Predictions of a model fitted to DFT (not calculations).

ML-r2SCAN predicts that amorphous cobalt-molybdenum-boron (58 at.% Co, 22 at.% Mo and 20 at.% B) (remark: a learned potential made the glass; the modulus is about 15% above a fully relaxed glass's) has a Young's modulus of 194 GPa.
ML-r2SCAN+rVV10 predicts that non-crystalline Hf₃₂.₃Sr₇.₁O₃₈.₂N₂₂.₄ (remark: a learned potential made the glass) has a Young's modulus of 130 GPa.
ML-r2SCAN+rVV10 gives non-crystalline Y-Ba-Si-Ga-O (cation ratio Y:Ba:Si:Ga = 47:28:21:4) (remark: a learned potential made the glass) a Young's modulus of 72 GPa.
ML-r2SCAN+rVV10 gives non-crystalline Ta-Y-Lu-O (cation ratio Ta:Y:Lu = 71:21:8) (remark: a learned potential made the glass) a Young's modulus of 97 GPa.
ML-r2SCAN+rVV10 predicts that non-crystalline Si₂₉.₇Hf₅.₇O₅₂.₃N₁₂.₃ (remark: a learned potential made the glass) has a Young's modulus of 97 GPa.
ML-r2SCAN+rVV10 predicts that glassy Si<sub>0.68</sub>Ca<sub>0.19</sub>B<sub>0.13</sub>O<sub>1.226</sub>N<sub>0.346</sub> (remark: a learned potential made the glass) has a Young's modulus of 83 GPa.
ML-r2SCAN+rVV10 predicts that non-crystalline germanium-tellurium-selenium (38 at.% Ge, 29 at.% Te and 33 at.% Se) (remark: a learned potential made the glass) has a Young's modulus of 21.7 GPa.
ML-r2SCAN+rVV10 gives non-crystalline Ti-Ba-La-O (cation ratio Ti:Ba:La = 43:31:26) (remark: a learned potential made the glass) a Young's modulus of 66 GPa.
ML-r2SCAN+rVV10 predicts that amorphous Nb67La20H13 at 2.211 g/cm³ (remark: a learned potential made the glass) has a Young's modulus of 71 GPa.
ML-r2SCAN+rVV10 gives non-crystalline zinc-antimony-sulfur (17 at.% Zn, 49 at.% Sb and 34 at.% S) (remark: a learned potential made the glass) a Young's modulus of 34.6 GPa.
ML-r2SCAN+rVV10 predicts that amorphous Zn32In29Nb29S10 oxide (remark: a learned potential made the glass) has a Young's modulus of 84 GPa.
ML-r2SCAN+rVV10 gives non-crystalline tantalum-boron-nitrogen-hydrogen (16 at.% Ta, 18 at.% B, 47 at.% N and 19 at.% H, mass density 1.950 g cm⁻³) (remark: a learned potential made the glass) a Young's modulus of 118 GPa.
ML-r2SCAN+rVV10 gives non-crystalline Ti-Ta-Sc-O (cation ratio Ti:Ta:Sc = 71:20:9) (remark: a learned potential made the glass) a Young's modulus of 116 GPa.
ML-r2SCAN+rVV10 predicts that amorphous In16Si6Sb54Zn24 (remark: a learned potential made the glass) has a Young's modulus of 43.8 GPa.
ML-r2SCAN+rVV10 predicts that a-Sn₇Ag₃ (remark: a learned potential made the glass) has a Young's modulus of 43.5 GPa.
ML-r2SCAN predicts that non-crystalline iron-lanthanum-boron (29 at.% Fe, 5 at.% La and 66 at.% B) (remark: a learned potential made the glass; the modulus is about 15% above a fully relaxed glass's) has a Young's modulus of 217 GPa.
ML-r2SCAN+rVV10 gives non-crystalline Hf-Sr-Mg-Sc-O (cation ratio Hf:Sr:Mg:Sc = 70:14:8:8) (remark: a learned potential made the glass) a Young's modulus of 127 GPa.
ML-r2SCAN+rVV10 gives non-crystalline Hf/Y-doped MgO (17 cation % Hf and 6 cation % Y) (remark: a learned potential made the glass) a Young's modulus of 130 GPa.
ML-r2SCAN+rVV10 predicts that non-crystalline antimony-tellurium-selenium (14 at.% Sb, 51 at.% Te and 35 at.% Se) (remark: a learned potential made the glass) has a Young's modulus of 18.7 GPa.
ML-r2SCAN+rVV10 gives amorphous B53Ni47 oxide (remark: a learned potential made the glass) a Young's modulus of 67 GPa.
ML-r2SCAN+rVV10 gives amorphous Al93Ca7 oxide (remark: a learned potential made the glass) a Young's modulus of 148 GPa.
ML-r2SCAN+rVV10 predicts that amorphous Zn80In14W6 oxide (remark: a learned potential made the glass) has a Young's modulus of 91 GPa.
ML-r2SCAN+rVV10 gives amorphous Si49Ca25Ta16B10 oxynitride with 50% N (remark: a learned potential made the glass) a Young's modulus of 109 GPa.
ML-r2SCAN+rVV10 predicts that non-crystalline Nb₂₇.₂Mg₇.₂O₄₅.₉N₁₉.₇ (remark: a learned potential made the glass) has a Young's modulus of 115 GPa.